Estimates, from a fitted model

ML-estimated volume per atom [Å³]
RbZn6P7O24 = 13.19
C<sub>9</sub>H<sub>7</sub>F<sub>2</sub>IOS = 12.63
lead cadmium fluoride (Pb<sub>0.49</sub>Cd<sub>0.51</sub>F<sub>2</sub>) = 15.29
BaI<sub>2</sub>H<sub>2</sub>O<sub>9</sub> = 13.77
titanium copper silver selenide (TiCu<sub>3</sub>AgSe<sub>4</sub>) = 20.8
Rb<sub>2</sub>La<sub>6</sub>NiGe<sub>2</sub>Te<sub>15</sub> = 32.7
Al<sub>2</sub>AsO<sub>5</sub> = 10.88
SbAs<sub>5</sub>Ir<sub>16</sub> = 14.98
manganese rhodium oxide (Mn<sub>1.58</sub>Rh<sub>1.42</sub>O<sub>4</sub>) = 10.67
KZr<sub>2</sub>SiBr<sub>11</sub> (#12) = 32.4
SbBrF10 = 15.32
Zr2AgCoF11 = 14.91
yttrium lutetium oxide (YLuO<sub>3</sub>) = 13.97
Dy<sub>6</sub>O<sub>3</sub>Br<sub>5</sub> = 22.8
Ag<sub>3</sub>SO<sub>4</sub>F = 13.84
C5H7Br0.3Cl0.7O2Pd (P-1) = 10.99